Estimates from a network trained on simulations.

Calculations on CaNi8Si2 (C2/m) with ML-DFT (r2SCAN) yield an imaginary part of the interband dielectric function at 5 eV of 5.7. With ML-DFT (r2SCAN), we obtain for hexagonal BaSnGe (P6₃/mmc, No. 194) an imaginary part of the interband dielectric function at 5 eV of 6.7. Calculations on hexagonal WRe₂Os₂C (P6̄m2, No. 187) with ML-DFT (r2SCAN) yield an imaginary part of the interband dielectric function at 5 eV of 18. Calculations on tetragonal InCu₂SiSe₄ (I4̄2m, No. 121) with ML-DFT (r2SCAN) yield an imaginary part of the interband dielectric function at 5 eV of 9. Calculations on Ca2Pt8As (Amm2) with ML-DFT (r2SCAN) yield an imaginary part of the interband dielectric function at 5 eV of 5.7. With ML-DFT (r2SCAN), we obtain for orthorhombic ordered Hf₀.₅Zr₂.₅Si₂ (Amm2, No. 38) an imaginary part of the interband dielectric function at 5 eV of 10. With ML-DFT (r2SCAN), we obtain for trigonal Sr₃Mg₄Nb₂Co₆Si₂ (P3̄m1, No. 164) an imaginary part of the interband dielectric function at 5 eV of 5.3. With ML-DFT (r2SCAN), we obtain for rhombohedral Ca₂Rh₆P (R3c, No. 161) an imaginary part of the interband dielectric function at 5 eV of 6.0. Calculations on tetragonal Ir₅PdSi (P4/mmm, No. 123) with ML-DFT (r2SCAN) yield an imaginary part of the interband dielectric function at 5 eV of 7.2. Calculations on orthorhombic CuGa₂Al₆ (Immm, No. 71) with ML-DFT (r2SCAN) yield an imaginary part of the interband dielectric function at 5 eV of 4.0. Calculations on rhombohedral Ni₃Sn₃GeC (R3̄m, No. 166) with ML-DFT (r2SCAN) yield an imaginary part of the interband dielectric function at 5 eV of 10. With ML-DFT (r2SCAN), we obtain for tetragonal Fe₂Ru₃Y (P4/mmm, No. 123) an imaginary part of the interband dielectric function at 5 eV of 9. With ML-DFT (r2SCAN), we obtain for tetragonal Zr₄TaRu₅ (P4/mmm, No. 123) an imaginary part of the interband dielectric function at 5 eV of 15. Calculations on orthorhombic RaSr₂La₃P₃ (Pmm2, No. 25) with ML-DFT (r2SCAN) yield an imaginary part of the interband dielectric function at 5 eV of 6.4. Calculations on tetragonal Mg₄ZrAg (P4/mmm, No. 123) with ML-DFT (r2SCAN) yield an imaginary part of the interband dielectric function at 5 eV of 3.0. With ML-DFT (r2SCAN), we obtain for cubic Y₃ZnS (Pm3̄m, No. 221) an imaginary part of the interband dielectric function at 5 eV of 5.2. Calculations on tetragonal Sc₂Cu₆P₅ (I4/mmm, No. 139) with ML-DFT (r2SCAN) yield an imaginary part of the interband dielectric function at 5 eV of 9. With ML-DFT (r2SCAN), we obtain for Pd3MgBi4 (R-3m) an imaginary part of the interband dielectric function at 5 eV of 6.2. Calculations on monoclinic Mg₃TaV₂P₄Pt₈ (C2/m, No. 12) with ML-DFT (r2SCAN) yield an imaginary part of the interband dielectric function at 5 eV of 9. With ML-DFT (r2SCAN), we obtain for orthorhombic V₄GeNb₂ (Cmcm, No. 63) an imaginary part of the interband dielectric function at 5 eV of 11. Calculations on rhombohedral MoScPd₄Ge₂ (R3̄m, No. 166) with ML-DFT (r2SCAN) yield an imaginary part of the interband dielectric function at 5 eV of 10. With ML-DFT (r2SCAN), we obtain for ScTe14Zn (P4/mmm) an imaginary part of the interband dielectric function at 5 eV of 2.8. With ML-DFT (r2SCAN), we obtain for monoclinic Ca₂MgPt₂Mn₃ (Cm, No. 8) an imaginary part of the interband dielectric function at 5 eV of 5.2. With ML-r2SCAN+rVV10, we obtain for tetragonal Sc₃Sn₂Bi₁₀Pb₁₅ (P4/mmm, No. 123) an imaginary part of the interband dielectric function at 5 eV of 4.0.